# Machine-learning estimates for known or invented materials (not calculations)

Task: estimate the ML-r2SCAN+rVV10 with HSE06 band edges result for a Cmcm ZrSi2(021)/F-43m GaAs(111)B Schottky contact (remark: this method failed a lab check).
Answer: electron barrier height 0.88 eV

Task: estimate the ML-r2SCAN+rVV10 with HSE06 band edges result for a P6/mmm SrAg5(10-10)/Fm-3m CrN(100) Schottky contact (remark: this method failed a lab check).
Answer: electron barrier height 0.45 eV

Q: What does ML-r2SCAN+rVV10 with HSE06 band edges give for an Im-3m Ta(110)/P-3m1 Ge2As2Te5(0001) Schottky contact (remark: this method failed a lab check)?
A: The electron barrier height is 0.03 eV.

Task: estimate the ML-r2SCAN+rVV10 with HSE06 band edges result for a Fm-3m HfN(100)/Fd-3m Gd2Sn2O7(110) Schottky contact (remark: this method failed a lab check; 4f levels left out).
Answer: electron barrier height 0.82 eV

Task: estimate the ML-r2SCAN+rVV10 with HSE06 band edges result for a Fm-3m Cu(111)/P-3m1 HfS2(0001) Schottky contact (remark: this method failed a lab check).
Answer: electron barrier height 0.22 eV

Task: estimate the ML-r2SCAN+rVV10 with HSE06 band edges result for I41/amd Mo2N(001) on R-3m B6As(10-11) (remark: this method failed a lab check).
Answer: electron barrier height 1.62 eV

Task: estimate the ML-r2SCAN+rVV10 with HSE06 band edges result for a Fm-3m Pt(100)/P2/c ZnWO4(110) Schottky contact (remark: this method failed a lab check).
Answer: electron barrier height 1.21 eV

Task: estimate the ML-r2SCAN+rVV10 with HSE06 band edges result for a Pm-3m LaZn(100)/R-3m RbLaS2(10-14) Schottky contact (remark: this method failed a lab check).
Answer: electron barrier height 0.51 eV

Task: estimate the ML-r2SCAN+rVV10 with HSE06 band edges result for a Pm-3m TbHg(100)/I4_1/amd LuVO4(100) Schottky contact (remark: this method failed a lab check; 4f levels left out).
Answer: electron barrier height 0.32 eV

Q: What does ML-r2SCAN+rVV10 with HSE06 band edges give for a Fm-3m HfN(100)/R-3m KSmS2(10-11) Schottky contact (remark: this method failed a lab check; 4f levels left out)?
A: The electron barrier height is 0.22 eV.

Task: estimate the ML-r2SCAN+rVV10 with HSE06 band edges result for an I4/mmm MoSi2(001)/Imma Ca3GeO(001) Schottky contact (remark: this method failed a lab check).
Answer: electron barrier height 0.88 eV

Task: estimate the ML-r2SCAN+rVV10 with HSE06 band edges result for a Pm-3m SrMg(111)/R-3 MgTiO3(0001) Schottky contact (remark: this method failed a lab check).
Answer: electron barrier height 0.49 eV

Q: What does ML-r2SCAN+rVV10 with HSE06 band edges give for Fm-3m Al(100) on I4/m CsAgO(110) (remark: this method failed a lab check)?
A: The electron barrier height is 0.97 eV.

Task: estimate the ML-r2SCAN+rVV10 with HSE06 band edges result for a Fm-3m ZrC(100)/Fm-3m CsF(110) Schottky contact (remark: this method failed a lab check).
Answer: electron barrier height 1.86 eV

Task: estimate the ML-r2SCAN+rVV10 with HSE06 band edges result for a P2_1/m TaSe3(001)/Cmcm Gd3NbO7(100) Schottky contact (remark: this method failed a lab check; 4f levels left out).
Answer: electron barrier height 1.94 eV

Task: estimate the ML-r2SCAN+rVV10 with HSE06 band edges result for a Fm-3m Ag(100)/P-3m1 Ho2O2Se(0001) Schottky contact (remark: this method failed a lab check; 4f levels left out).
Answer: electron barrier height 1.53 eV

Q: What does ML-r2SCAN+rVV10 with HSE06 band edges give for a P2_13 PtAl(100)/I4_1/amd TbPO4(100) Schottky contact (remark: this method failed a lab check; 4f levels left out)?
A: The electron barrier height is 3.20 eV.

Task: estimate the ML-r2SCAN+rVV10 with HSE06 band edges result for a Pm-3n Nb3Pt(110)/F-43m BP(110) Schottky contact (remark: this method failed a lab check).
Answer: electron barrier height 1.16 eV

Q: What does ML-r2SCAN+rVV10 with HSE06 band edges give for an Im-3m Cr(110)/P3_121 BaZnO2(10-12) Schottky contact, lattice match 2 (remark: this method failed a lab check)?
A: The electron barrier height is 0.85 eV.

Q: What does ML-r2SCAN+rVV10 with HSE06 band edges give for an Im-3m Nb(110)/R-3m RbLaS2(10-14) Schottky contact, lattice match 2 (remark: this method failed a lab check)?
A: The electron barrier height is 0.37 eV.

Task: estimate the ML-r2SCAN+rVV10 with HSE06 band edges result for an I4_1md NbAs(001)/Fm-3m SrO(100) Schottky contact (remark: this method failed a lab check).
Answer: electron barrier height 0.70 eV

Q: What does ML-r2SCAN+rVV10 with HSE06 band edges give for a C2/c Pd5B2(201)/P2/c ScNbO4(110) Schottky contact, lattice match 2 (remark: this method failed a lab check)?
A: The electron barrier height is 1.32 eV.

Q: What does ML-r2SCAN+rVV10 with HSE06 band edges give for an Im-3m Ta(110)/Fm-3m CeO2(111) Schottky contact (remark: this method failed a lab check)?
A: The electron barrier height is 0.74 eV.

Task: estimate the ML-r2SCAN+rVV10 with HSE06 band edges result for a Cmcm ZrGe2(010)/Pnma SrSnO3(010) Schottky contact (remark: this method failed a lab check).
Answer: electron barrier height -0.03 eV